NaI (110)/TlCl (110) heterointerface | ML-r²SCAN+rVV10 with HSE06 band edges | valence offset (film less substrate): 0.09 eV
KCl (100)/cubic SrZrO₃ (100) heterointerface | ML-r²SCAN+rVV10 with HSE06 band edges | valence offset (film less substrate): -1.21 eV
Bi₂Se₃O₁₀ (100)/Ar (110) heterointerface | ML-r²SCAN+rVV10 with HSE06 band edges | valence offset (film less substrate): 2.25 eV
hexagonal CdSe (112̄0)/trigonal La₂O₃ (011̄1) heterointerface, coincidence cell 3 | ML-r²SCAN+rVV10 with HSE06 band edges | valence offset (film less substrate): 1.02 eV
SrMg₂N₂ (101̄1)/InTaO₄ (010) heterointerface | ML-r²SCAN+rVV10 with HSE06 band edges | valence offset (film less substrate): 2.92 eV
Cmcm SnSe(010) on Pn-3m SiC2N4(110) | ML-r²SCAN+rVV10 with HSE06 band edges | valence offset (film less substrate): 2.57 eV
trigonal Pr₂O₃ (0001)/Pr₂O₂Se (0001) heterointerface | ML-r²SCAN+rVV10 with HSE06 band edges (remark: 4f levels left out) | valence offset (film less substrate): -1.68 eV
Ag₂ZnSnS₄ (001)/tetragonal ZrO₂ (100) heterointerface, coincidence cell 2 | ML-r²SCAN+rVV10 with HSE06 band edges | valence offset (film less substrate): 2.16 eV
Bi₂O₂Se (103)/CuGaS₂ (110) heterointerface | ML-r²SCAN+rVV10 with HSE06 band edges | valence offset (film less substrate): -0.45 eV
PbBi₂S₄ (100)/hexagonal CdS (0001)A heterointerface | ML-r²SCAN+rVV10 with HSE06 band edges | valence offset (film less substrate): 0.34 eV
orthorhombic BaTiO₃ (100)/Sr₂ZnN₂ (001) heterointerface | ML-r²SCAN+rVV10 with HSE06 band edges | valence offset (film less substrate): -1.53 eV
OsP₂ (101)/LiCl (100) heterointerface | ML-r²SCAN+rVV10 with HSE06 band edges | valence offset (film less substrate): 3.13 eV